Surrogate-model predictions

ML-estimated HSE06 gives a complex of In substituting for C and an interstitial N atom at nearest-neighbour separation in diamond (remark: shallow levels aren't counted) a transition level above valence band (+1/0) of 0.65 eV.
ML-estimated HSE06 gives the Sc-on-Al substitution as a nearest neighbour of substitutional Cl on the O site in α-Al2O3 (R-3c) a binding energy of the pair in charge state -2 of 1.39 eV.
ML-predicted HSE06 predicts that the As_N-O_N complex in h-BN has a binding energy of the pair in charge state +2 of -0.67 eV.
estimated HSE06 gives a complex of S on the O sublattice and a single Ti atom replacing Hf at nearest-neighbour separation in polar orthorhombic HfO2 (remark: shallow levels aren't counted) a +4/+2 ionization level above the VBM of 1.67 eV.
ML-HSE06 gives Be on the Ti site next to Sn at a Ti site in rutile TiO2 (P42/mnm) an energy gain upon Be_Ti(-2) + Sn_Ti(0) → Be_Ti–Sn_Ti(-2) of 0.03 eV.
ML-estimated HSE06 predicts that an O interstitial beside Ni replacing a Ge atom in Ge-I (remark: shallow levels aren't counted) has a thermodynamic 0/-2 level above the valence band of 0.52 eV.
ML-HSE06 gives the nearest-neighbour pair of one Cu atom in place of a host La atom and one K atom in an interstitial position in rhombohedral LaAlO3 (R-3c) a binding energy when E_F lies at the conduction band's bottom of 1.09 eV.
ML-estimated HSE06 gives the Ba-on-Si substitution next to the Zr_Si substitutional defect in β-Si3N4 (remark: shallow levels aren't counted) a depth of the -1/-2 level below the CBM of 3.35 eV.
ML-estimated HSE06 gives substitutional sodium on the yttrium sublattice paired with a V_Y vacancy in cubic Y2O3 (Ia-3) a defect-pair binding energy for Na_Y(-1) + v_Y(0) → Na_Y–v_Y(-1) of 1.27 eV.
ML-HSE06 gives S interstitial, q = -2 in GaN (P63mc) (wurtzite) a migration energy of 1.34 eV.
estimated HSE06 gives Be in place of one Zr atom next to substitutional Sc on the Hf sublattice in HfZrO4 (Pc) (an ordered alloy) an energy lowering upon pairing, Be_Zr(-2) + Sc_Hf(-1) → Be_Zr–Sc_Hf(-3) of -0.16 eV.
ML-HSE06 gives the +3 state of Br on interstitial sites in Sc2O3 (Ia-3) (bixbyite) a migration barrier of 1.86 eV.
ML-HSE06 gives Be on In's site next to Li on In's site in bixbyite In2O3 (remark: shallow levels aren't counted) a ε(-2/-3) referenced to the valence band edge of 2.18 eV.
estimated HSE06 predicts that the V_Mo-N_i pair in bulk 2H-MoS2 has a binding energy for v_Mo(-1) + N_i(+1) → v_Mo–N_i(0) of 2.07 eV.
ML-estimated HSE06 predicts that the Cl_C-H_i complex in 3C-SiC has a complex binding energy for total charge +4 of -0.98 eV.
estimated HSE06 predicts that the nearest-neighbour pair of substitutional Y on the Si site and S on the O sublattice in low quartz (SiO2) has a reaction energy gain for S_O(0) + Y_Si(0) → S_O–Y_Si(0) of 2.06 eV.
ML-predicted HSE06 predicts that the nearest-neighbour configuration of the Ga-on-Zr substitution and an interstitial Co atom in monoclinic ZrO2 (P21/c) has a reaction energy gain for Ga_Zr(-1) + Co_i(+3) → Ga_Zr–Co_i(+2) of 1.53 eV.
ML-predicted HSE06 predicts that Cl on N's site next to Hf on Al's site in wurtzite AlN (P63mc) (remark: shallow levels aren't counted) has a +1/0 level relative to the VBM of 4.98 eV.
ML-predicted HSE06 predicts that Sb on Si's site next to interstitial vanadium (V, which isn't a vacancy) in diamond cubic Si (Fd-3m) (remark: shallow levels aren't counted) has a transition level ε(2+/+) measured from the VBM of 0.63 eV.
ML-estimated HSE06 predicts that a nearest-neighbor pair of a Ti_Ga substitution and an iron atom occupying a gallium site in β-Ga2O3 has a fixed-charge binding energy for Fe_Ga(-1) + Ti_Ga(0) → Fe_Ga–Ti_Ga(-1) of 0.04 eV.
ML-HSE06 predicts that Ge substituting for Sn immediately neighbouring substitutional Sb on the Sn site in rutile SnO2 (remark: shallow levels aren't counted) has a ε(+2/+1) above the valence band maximum of 0 eV.
ML-HSE06 gives La on Ga's site next to W on Zn's site in InGaZnO4 (P2/m) (an ordered alloy) a binding energy (positive if they attract) (La_Ga(0) + W_Zn(+3) → La_Ga–W_Zn(+3)) of 0.09 eV.
surrogate HSE06 hybrid DFT gives F on Te's site next to interstitial vanadium (V, which isn't a vacancy) in ZnTe (F-43m) (remark: shallow levels aren't counted) a transition level above valence band (0/-1) of 1.95 eV.
estimated HSE06 predicts that a complex of a Na atom occupying a Zn site and substitutional Re on the Zn sublattice in zinc-blende ZnS (remark: shallow levels aren't counted) has a E(+1/0) − E_VBM of 1.08 eV.
estimated HSE06 predicts that a Na_i interstitial beside a Fe_Zn substitution in B4 ZnO (remark: shallow levels aren't counted) has a +2/+1 charge-state transition energy above the VBM of 1.19 eV.
estimated HSE06 predicts that B on W's site next to Ti on W's site in bulk 2H-WSe2 (remark: shallow levels aren't counted) has a -2/-3 level relative to the VBM of 1.18 eV.
ML-estimated HSE06 gives interstitial Fe beside a S_W substitution in 2H-WS2 (P63/mmc) a binding energy of the 0 complex of 1.91 eV.
ML-HSE06 gives the Nb_Ge-H_i pair in rutile GeO2 a binding energy for E_F pinned at the valence band's top of -0.28 eV.